Surrogate-model predictions

We ran ML-estimated r2SCAN meta-GGA on Fe interstitial migration in tetragonal ZrO2 (net charge +4) and found that its migration barrier is 2.26 eV.
We ran estimated HSE06 hybrid DFT on a complex of Be incorporated on the Si sublattice and Ba incorporated on the Si sublattice in β-Si3N4 and found that its binding energy (Ba_Si²⁺ + Be_Si⁰ -> (Ba_Si-Be_Si)²⁺, energy released on pairing) is 2.61 eV.
We ran estimated HSE06 hybrid DFT on La on Zr's site next to interstitial K in HfZrO4 (Pc) (an ordered alloy) (remark: shallow levels aren't counted) and found that its (2−/0) thermodynamic transition level below the conduction band edge is 0.23 eV.
When C-vacancy-assisted migration of C-site S in 3C-SiC (singly positive) is calculated with surrogate r2SCAN meta-GGA, the migration barrier is 4.72 eV.
We ran ML-estimated HSE06 hybrid DFT on a complex of S incorporated on the As sublattice and Lu incorporated on the Ga sublattice in zinc blende GaAs (F-43m) and found that its binding energy (Lu_Ga⁰ + S_As⁺ -> (Lu_Ga-S_As)⁺, energy released on pairing) is 0.3 eV.
When a complex of a Fe interstitial and Li incorporated on the Si sublattice in α-quartz SiO2 (P3221) is calculated with ML-estimated HSE06 hybrid DFT, the binding energy (neutral defects, energy released on pairing) is 6.19 eV.
When a complex of Ta incorporated on the Zn sublattice and Sb incorporated on the Ga sublattice in Ga1 In1 O4 Zn1 (P2/m) (compositionally ordered alloy) is calculated with ML-HSE06 hybrid DFT (remark: shallow levels aren't counted), the (2+/3+) thermodynamic transition level above the valence band edge is 2.87 eV.
We ran ML-HSE06 hybrid DFT on a complex of Mo at a substitutional site and Hf at a substitutional site in C (Fd-3m) and found that its binding energy (Hf_C⁰ + Mo_C²⁺ -> (Hf_C-Mo_C)²⁺, energy released on pairing) is 0.8 eV.
We ran ML-estimated HSE06 hybrid DFT on a complex of a vanadium interstitial and Re incorporated on the In sublattice in bixbyite In2O3 and found that its binding energy (Re_In³⁺ + vanadium_i³⁺ -> (Re_In-vanadium_i)⁶⁺, energy released on pairing) is -2.64 eV.
When a complex of a H interstitial and Al incorporated on the Ge sublattice in zinc blende SiGe (compositionally ordered alloy) is calculated with surrogate HSE06 hybrid DFT, the binding energy (Al_Ge⁻ + H_i⁺ -> (Al_Ge-H_i)⁰, energy released on pairing) is 0.79 eV.
When Y on Al's site next to interstitial Mn in wurtzite AlN (P63mc) is calculated with estimated HSE06 hybrid DFT, the binding energy (neutral defects, energy released on pairing) is 0.36 eV.
When a complex of W incorporated on the Ga sublattice and Ca incorporated on the Ga sublattice in α-GaN is calculated with ML-predicted HSE06 hybrid DFT, the binding energy (Ca_Ga⁻ + W_Ga⁺ -> (Ca_Ga-W_Ga)⁰, energy released on pairing) is 0.68 eV.
When Se on Si's site next to interstitial Co in diamond cubic Si (Fd-3m) is calculated with estimated HSE06 hybrid DFT (remark: shallow levels aren't counted), the (+/2+) thermodynamic transition level above the valence band edge is 0.12 eV.
When Ga on O's site next to Mg on Y's site in cubic Y2O3 (Ia-3) is calculated with ML-HSE06 hybrid DFT (remark: shallow levels aren't counted), the (0/2+) thermodynamic transition level above the valence band edge is 3.1 eV.
When As on Hf's site next to interstitial Fe in HfO2 (Pca21) is calculated with ML-estimated HSE06 hybrid DFT (remark: shallow levels aren't counted), the (3+/4+) thermodynamic transition level above the valence band edge is 1.55 eV.
When Cu-vacancy-assisted migration of Cu-site Ca in fcc Cu is calculated with ML-predicted r2SCAN meta-GGA, the migration barrier is 0.97 eV.